Estimated by a model fitted to DFT

Within estimated r²SCAN+rVV10, tetragonal Y2BiO2(103) on top of tetragonal V3B2(100) is found to have a work per unit area to separate the interface into two free surfaces of 2.3 J/m^2. fcc Pd(100) on top of orthorhombic Ni2Ge(100) was studied in estimated r²SCAN+rVV10, where its work per unit area to separate the interface into two free surfaces equals 3.4 J/m^2. Within estimated r²SCAN+rVV10, rhombohedral Y2C(0001) on top of fcc Co(100) is found to have a work per unit area to separate the interface into two free surfaces of 3.2 J/m^2. orthorhombic LiC(101) on top of zircon-type CaCrO4(101) was studied in estimated r²SCAN+rVV10, where its work per unit area to separate the interface into two free surfaces equals 0.8 J/m^2. Pm-3m YPt3(100) on P63/mcm Sc5Si3(0001) was studied in estimated r²SCAN+rVV10, where its work per unit area to separate the interface into two free surfaces equals 4.7 J/m^2. Within estimated r²SCAN+rVV10, MoO2(−101) (tugarinovite type) with a Li(110) overlayer (remark: this method has passed no lab check, and failed one on pairs that react) is found to have a reversible work per unit area to separate the interface into two free surfaces of 2.4 J/m^2. Within estimated r²SCAN+rVV10, Pm-3m LaMg(100) on Pmmn RuB2(001) is found to have a work per unit area to separate the interface into two free surfaces of 3.2 J/m^2. MoB(110) (α-MoB type) with a TiN(001) overlayer was studied in estimated r²SCAN+rVV10 (remark: this method has passed no lab check, and failed one on pairs that react), where its reversible work per unit area to separate the interface into two free surfaces equals 1.9 J/m^2. Within estimated r²SCAN+rVV10, cubic SrPd2(111) on top of cubic NiMnSb(111) is found to have a work per unit area to separate the interface into two free surfaces of 2.3 J/m^2. trigonal CuScS2(11-20) on top of tetragonal CdSiAs2(101) was studied in estimated r²SCAN+rVV10, where its work per unit area to separate the interface into two free surfaces equals 0.5 J/m^2. monoclinic Pd7Se2(001) on top of rhombohedral B13C2(01-12) was studied in estimated r²SCAN+rVV10, where its work per unit area to separate the interface into two free surfaces equals 3.8 J/m^2. R-3 Mo3Te4(10-11) on Pbcn W2C(111) was studied in estimated r²SCAN+rVV10, where its work per unit area to separate the interface into two free surfaces equals 2.2 J/m^2. Ru(0001) on TeO2(101) (paratellurite structure) was studied in estimated r²SCAN+rVV10 (remark: this method failed a lab check: a work of adhesion's change between two substrates), where its reversible work per unit area to separate the interface into two free surfaces equals 1.4 J/m^2. Within estimated r²SCAN+rVV10, cubic NiAl(110) on top of cubic V3Sb(100) is found to have a work per unit area to separate the interface into two free surfaces of 3.2 J/m^2. R-3m Sr3P2O8(0001) on P63/mmc LiO(0001) was studied in estimated r²SCAN+rVV10, where its work per unit area to separate the interface into two free surfaces equals 1.4 J/m^2. cubic BaSnO3(110) on top of cubic GaAs(100) was studied in estimated r²SCAN+rVV10, where its work per unit area to separate the interface into two free surfaces equals 1 J/m^2. Within estimated r²SCAN+rVV10, pyrochlore Ca2Ta2O7(100) on top of hexagonal AlN(11-20) is found to have a work per unit area to separate the interface into two free surfaces of 1.6 J/m^2. Within estimated r²SCAN+rVV10, tetragonal CoPt(101) on top of hcp Tl(10-11) is found to have a work per unit area to separate the interface into two free surfaces of 2.2 J/m^2. Within estimated r²SCAN+rVV10, Fm-3m Al(111) on Pbcn MgNb2O6(010) (remark: this method failed a lab check: work of separation) is found to have a work per unit area to separate the interface into two free surfaces of 1.1 J/m^2. Within estimated r²SCAN+rVV10, tetragonal NbAs(001) on top of Cu3Au-type PaIr3(100) is found to have a work per unit area to separate the interface into two free surfaces of 4.5 J/m^2. Within estimated r²SCAN+rVV10, fcc Al(110) on top of TiO2(112) (I4_1/amd) (remark: this method failed a lab check: work of separation) is found to have a work per unit area to separate the interface into two free surfaces of 1.3 J/m^2. Within estimated r²SCAN+rVV10, fluorite-type PtIn2(111) on top of rhombohedral KYS2(10-14) (remark: this method failed a lab check: work of separation) is found to have a work per unit area to separate the interface into two free surfaces of 0.7 J/m^2. Within estimated r²SCAN+rVV10, cubic YP(100) on top of tetragonal CdAs2(100) (remark: this method failed a lab check: work of separation) is found to have a work per unit area to separate the interface into two free surfaces of 0.8 J/m^2. Within estimated r²SCAN+rVV10, P4/mcc NbTe4(110) on Im-3m Ta(110) is found to have a work per unit area to separate the interface into two free surfaces of 2.6 J/m^2. Within estimated r²SCAN+rVV10, tetragonal AgIn5Se8(001) on top of tetragonal AlInP2(100) [zincblende (110)] is found to have a work per unit area to separate the interface into two free surfaces of 0.3 J/m^2. Within estimated r²SCAN+rVV10, Zr-terminated SrZrO3(101) (orthorhombic perovskite type) with a Ca(001) overlayer (remark: this method failed a lab check: a work of adhesion's change between two substrates) is found to have a reversible work per unit area to separate the interface into two free surfaces of 1.1 J/m^2. α2-Ti3Al(20-21) on top of monoclinic NbAs2(10-1) was studied in estimated r²SCAN+rVV10, where its work per unit area to separate the interface into two free surfaces equals 3.5 J/m^2. Within estimated r²SCAN+rVV10, cubic Li2S(111) on top of hexagonal InN(0001)B is found to have a work per unit area to separate the interface into two free surfaces of 1.4 J/m^2. α-Pt2Si(100) on top of D022 NbGa3(001) was studied in estimated r²SCAN+rVV10, where its work per unit area to separate the interface into two free surfaces equals 3 J/m^2. Within estimated r²SCAN+rVV10, monoclinic ScNbO4(110) on top of tetragonal ZrO2(001) is found to have a work per unit area to separate the interface into two free surfaces of 1.8 J/m^2. Within estimated r²SCAN+rVV10, cubic PtAl(110) on top of cubic KBr(110) (remark: this method failed a lab check: work of separation) is found to have a work per unit area to separate the interface into two free surfaces of 0.7 J/m^2. Within estimated r²SCAN+rVV10, hexagonal Mg(10-11) on top of 413 MAX phase AlTi4N3(0001) is found to have a work per unit area to separate the interface into two free surfaces of 2.8 J/m^2.